glassy S0.49Se0.24Sb0.15Te0.12 was studied in ML-r2SCAN+D3 (remark: a learned potential made the glass), where its formation energy equals 0.01 eV per atom. PtAuBi6 (R-3) was studied in ML-r2SCAN (remark: without LO-TO splitting), where its top zone-centre optical mode equals 141 cm⁻¹.